Calculated results with some random noise added

approximate HSE06 run on monoclinic HfO2 (P21/c), Si on Hf's site next to Ti on Hf's site finished: association energy (energy released on pairing) for (Si_Hf–Ti_Hf)• from Si_Hf• + Ti_Hf× = 0.81 eV
approximate HSE06 run on α-Al2O3 (R-3c), C on O's site next to N on O's site finished: (2−/3−) thermodynamic transition level above the valence band edge = 5.63 eV
approximate HSE06 run on HfZrO4 (hafnium zirconate) (Pc), fluorine–silicon defect pair (FO–SiHf), ordered alloy structure (remark: some electrons of F_O–Si_Hf(-2) may be the host's own) finished: (−/2−) thermodynamic transition level above the valence band edge = 4.52 eV
approximate HSE06 run on wurtzite gallium mononitride (P63mc), germanium–silicon defect pair (GeGa–SiGa) finished: association energy (energy released on pairing) for Fermi energy at mid-gap = -0.38 eV
approximate HSE06 run on wurtzite aluminium nitride, magnesium–magnesium defect pair (MgAl–MgAl) finished: association energy (energy released on pairing) for neutral pair from neutral constituents = 0.08 eV
approximate HSE06 run on 4H-SiC (P63mc), Be on Si's site next to Ge on Si's site finished: association energy (energy released on pairing) for (Be_Si–Ge_Si)× from Be_Si× + Ge_Si× = 0.71 eV